# Properties predicted by machine learning (not simulated directly)

the In0.1875Al0.0625Ga0.75As/AlAs0.25Sb0.75 heterojunction, coherently strained to (001)-oriented InAs was studied in ML-HSE06 + SOC (remark: this method failed a lab check), where its valence band offset ΔE_v (positive if lower in the second layer) equals 0.16 eV. Al0.25Ga0.75As0.6875P0.3125/MgS on MgS0.75Te0.25(001) was studied in ML-HSE06 + SOC (remark: this method failed a lab check), where its valence band offset ΔE_v (positive if lower in the second layer) equals 2.30 eV. the Al0.5Ga0.5Sb/In0.5625Al0.4375As heterojunction, coherently strained to (110)-oriented GaSb was studied in ML-HSE06 + SOC (remark: this method failed a lab check), where its valence band offset ΔE_v (positive if lower in the second layer) equals 0.53 eV. the Al0.625Ga0.375As/Al0.25Ga0.75As0.75Sb0.25 heterojunction, coherently strained to (001)-oriented GaAs was studied in ML-HSE06 + SOC (remark: this method failed a lab check), where its valence band offset ΔE_v (positive if lower in the second layer) equals -0.63 eV. Within ML-HSE06 + SOC, the In0.4375Ga0.5625As0.6875P0.3125/Al0.375Ga0.625Sb heterojunction, coherently strained to (001)-oriented InP (remark: this method failed a lab check) is found to have a valence band offset ΔE_v (positive if lower in the second layer) of -0.73 eV. AlAs0.1875P0.8125/AlP on GaAs(110) was studied in ML-HSE06 + SOC (remark: this method failed a lab check), where its valence band offset ΔE_v (positive if lower in the second layer) equals 0.09 eV. Within ML-HSE06 + SOC, the CdSe/Hg0.3125Cd0.6875Se heterojunction, coherently strained to (001)-oriented MgSe (remark: this method failed a lab check) is found to have a valence band offset ΔE_v (positive if lower in the second layer) of -0.20 eV. AlAs0.5Sb0.5/Al0.4375Ga0.5625As on GaAs(001) was studied in ML-HSE06 + SOC (remark: this method failed a lab check), where its valence band offset ΔE_v (positive if lower in the second layer) equals 0.47 eV. In0.1875Al0.625Ga0.1875As/AlAs0.625Sb0.375 on GaAs(001) was studied in ML-HSE06 + SOC (remark: this method failed a lab check), where its valence band offset ΔE_v (positive if lower in the second layer) equals -0.43 eV. the In0.3125Ga0.6875As/InP heterojunction, coherently strained to (001)-oriented In0.125Ga0.875As was studied in ML-HSE06 + SOC (remark: this method failed a lab check), where its valence band offset ΔE_v (positive if lower in the second layer) equals 0.41 eV. Within ML-HSE06 + SOC, the Al0.625Ga0.375P/AlAs heterojunction, coherently strained to (110)-oriented Al0.9375Ga0.0625P (remark: this method failed a lab check) is found to have a valence band offset ΔE_v (positive if lower in the second layer) of -0.53 eV. the Si0.40625Ge0.59375/Ge heterojunction, coherently strained to (001)-oriented Si was studied in ML-HSE06 + SOC (remark: this method failed a lab check), where its valence band offset ΔE_v (positive if lower in the second layer) equals -0.44 eV. the GaSb/GaAs0.125Sb0.875 heterojunction, coherently strained to (001)-oriented InAs0.8125P0.1875 was studied in ML-HSE06 + SOC (remark: this method failed a lab check), where its valence band offset ΔE_v (positive if lower in the second layer) equals 0.08 eV. the Si0.25Ge0.65625Sn0.09375/Si0.5Ge0.5 heterojunction, coherently strained to (001)-oriented Si0.6875Ge0.3125 was studied in ML-HSE06 + SOC (remark: this method failed a lab check), where its valence band offset ΔE_v (positive if lower in the second layer) equals 0.51 eV. the GaSb/In0.625Ga0.375As0.6875Sb0.3125 heterojunction, coherently strained to (001)-oriented InAs was studied in ML-HSE06 + SOC (remark: this method failed a lab check), where its valence band offset ΔE_v (positive if lower in the second layer) equals 0.31 eV. Within ML-HSE06 + SOC, Al0.375Ga0.625P/AlP on In0.25Al0.75As0.25P0.75(001) (remark: this method failed a lab check) is found to have a valence band offset ΔE_v (positive if lower in the second layer) of 0.39 eV. Within ML-HSE06 + SOC, the In0.3125Ga0.6875As0.5P0.5/In0.5625Al0.4375P heterojunction, coherently strained to (001)-oriented GaAs (remark: this method failed a lab check) is found to have a valence band offset ΔE_v (positive if lower in the second layer) of 0.52 eV. the Al0.125Ga0.875As0.125Sb0.875/AlSb heterojunction, coherently strained to (001)-oriented InAs was studied in ML-HSE06 + SOC (remark: this method failed a lab check), where its valence band offset ΔE_v (positive if lower in the second layer) equals 0.34 eV. the Al0.0625Ga0.9375As/Al0.375Ga0.625As heterojunction, coherently strained to (001)-oriented AlP was studied in ML-HSE06 + SOC (remark: this method failed a lab check), where its valence band offset ΔE_v (positive if lower in the second layer) equals 0.19 eV. the GaAs0.875Sb0.125/Zn0.25Cd0.125Mg0.625Se heterojunction, coherently strained to (001)-oriented In0.25Ga0.75As was studied in ML-HSE06 + SOC (remark: this method failed a lab check), where its valence band offset ΔE_v (positive if lower in the second layer) equals 1.59 eV. Si0.9375Ge0.0625/Si0.28125Ge0.71875 on Si(001) was studied in ML-HSE06 + SOC (remark: this method failed a lab check), where its valence band offset ΔE_v (positive if lower in the second layer) equals -0.69 eV. Within ML-HSE06 + SOC, In0.5Ga0.5P0.125Sb0.875/In0.1875Al0.8125As0.25Sb0.75 on GaAs0.125Sb0.875(001) (remark: this method failed a lab check) is found to have a valence band offset ΔE_v (positive if lower in the second layer) of 0.51 eV. Zn0.25Mg0.75S0.5625Se0.4375/Zn0.8125Cd0.1875S0.1875Se0.8125 on GaAs(110) was studied in ML-HSE06 + SOC (remark: this method failed a lab check), where its valence band offset ΔE_v (positive if lower in the second layer) equals -0.86 eV. Within ML-HSE06 + SOC, the Zn0.1875Cd0.8125Se/AlSb heterojunction, coherently strained to (001)-oriented Zn0.125Cd0.875Se (remark: this method failed a lab check) is found to have a valence band offset ΔE_v (positive if lower in the second layer) of -1.23 eV. Within ML-HSE06 + SOC, the In0.625Al0.1875Ga0.1875As/In0.4375Al0.5625P0.1875Sb0.8125 heterojunction, coherently strained to (001)-oriented InP (remark: this method failed a lab check) is found to have a valence band offset ΔE_v (positive if lower in the second layer) of -0.67 eV. the In0.5Ga0.5As/In0.1875Al0.8125As0.3125Sb0.6875 heterojunction, coherently strained to (001)-oriented InP was studied in ML-HSE06 + SOC (remark: this method failed a lab check), where its valence band offset ΔE_v (positive if lower in the second layer) equals -0.32 eV. the In0.25Al0.75N/Mg0.0625Zn0.9375O heterojunction, coherently strained to (0001)-oriented GaN was studied in ML-HSE06 + SOC (remark: this method failed a lab check), where its valence band offset ΔE_v (positive if lower in the second layer) equals -0.23 eV. the ZnS0.3125Te0.6875/Al0.375Ga0.625As0.8125P0.125Sb0.0625 heterojunction, coherently strained to (001)-oriented In0.5Al0.5As was studied in ML-HSE06 + SOC (remark: this method failed a lab check), where its valence band offset ΔE_v (positive if lower in the second layer) equals -0.26 eV. Within ML-HSE06 + SOC, the Ge/Si0.15625Ge0.84375 heterojunction, coherently strained to (001)-oriented GaAs (remark: this method failed a lab check) is found to have a valence band offset ΔE_v (positive if lower in the second layer) of 0.12 eV. the Al0.75Ga0.25As0.0625Sb0.9375/In0.1875Al0.8125As0.8125Sb0.1875 heterojunction, coherently strained to (001)-oriented InP was studied in ML-HSE06 + SOC (remark: this method failed a lab check), where its valence band offset ΔE_v (positive if lower in the second layer) equals 0.72 eV. In0.0625Ga0.9375As/Si0.40625Ge0.59375 on Si0.75Ge0.25(001) was studied in ML-HSE06 + SOC (remark: this method failed a lab check), where its valence band offset ΔE_v (positive if lower in the second layer) equals -0.09 eV. Within ML-HSE06 + SOC, the Si0.09375Ge0.90625/Si0.6875Ge0.3125 heterojunction, coherently strained to (110)-oriented Si0.5Ge0.5 (remark: this method failed a lab check) is found to have a valence band offset ΔE_v (positive if lower in the second layer) of 0.55 eV.